hexagonal RbMg3 (P63/mmc, #194) | ML-r²SCAN | shear modulus 7.1 GPa
monoclinic BaMg3Sn2 (C2/m, #12) | ML-r²SCAN | shear modulus 24.2 GPa